formula & theory & remark & work of separation [J/m²] \\
\hline
Pt₂Si(101) with an In(101) overlayer & ML-r2SCAN+rVV10 & this method failed a lab check & 2.09 \\
AlN(112̄0) with a Fe(110) overlayer & ML-r2SCAN+rVV10 & this method failed a lab check & 2.48 \\
B-terminated Ta₂B(001) with a Zn(0001) overlayer & ML-r2SCAN+rVV10 & this method failed a lab check & 2.46 \\
La₂SiO₅(100) with a Rh(111) overlayer & ML-r2SCAN+rVV10 & this method failed a lab check & 1.21 \\
SrMoO₄(112) with a Fe(110) overlayer & ML-r2SCAN+rVV10 & this method failed a lab check & 1.13 \\
PtSi(111) with a Nb(110) overlayer & ML-r2SCAN+rVV10 & this method failed a lab check & 3.96 \\
HfGeO₄(001) with a Ga(010) overlayer & ML-r2SCAN+rVV10 & this method failed a lab check & 0.75 \\
CuPd(110) on LiYF4(112) (scheelite structure) & ML-r2SCAN+rVV10 & this method failed a lab check & 0.53 \\
CaCO₃(101̄4) with a Ni(111) overlayer & ML-r2SCAN+rVV10 & this method failed a lab check & 0.76 \\
Ta₂O₅(100) with a CuZn(110) overlayer & ML-r2SCAN+rVV10 & this method failed a lab check & 0.70 \\
Pd₂Si(112̄1) with a Bi(0001) overlayer & ML-r2SCAN+rVV10 & this method failed a lab check & 1.12 \\
LaScO₃(001) with a Fe(110) overlayer & ML-r2SCAN+rVV10 & this method failed a lab check & 1.84 \\
Sn-terminated SrSnO₃(010) with an Ir(001) overlayer & ML-r2SCAN+rVV10 & this method failed a lab check & 2.33 \\
quartz-type GeO₂(0001) with a Sr(001) overlayer & ML-r2SCAN+rVV10 & this method failed a lab check & 2.17 \\
Al-terminated AlB₂(0001) with an Ir(111) overlayer & ML-r2SCAN+rVV10 & this method failed a lab check & 4.44 \\
Ag(111) on Si-ended RuSi(111) (caesium chloride structure) & ML-r2SCAN+rVV10 & this method failed a lab check & 2.20 \\
Al(111) on V-ended V3Si(111) (A15 structure) & ML-r2SCAN+rVV10 & this method failed a lab check & 3.34 \\
TaC(001) with a Cu(001) overlayer & ML-r2SCAN+rVV10 & this method failed a lab check & 2.50 \\
Ru(0001) on W2C(111) (ζ-Fe2N structure) & ML-r2SCAN+rVV10 & this method failed a lab check & 4.37 \\
Li₃PO₄(010) with a Sr(111) overlayer & ML-r2SCAN+rVV10 & this method failed a lab check & 0.44 \\
ZnGa₂O₄(001) with a Ta(110) overlayer & ML-r2SCAN+rVV10 & this method failed a lab check & 2.22 \\
ZnF₂(100) with a CoAl(110) overlayer & ML-r2SCAN+rVV10 & this method failed a lab check & 1.03 \\
Ga(010) on IrSi(011) (MnP structure) & ML-r2SCAN+rVV10 & this method failed a lab check & 2.38 \\
Sc-terminated ScB₂(0001) with a CuPd(110) overlayer & ML-r2SCAN+rVV10 & this method failed a lab check & 4.19 \\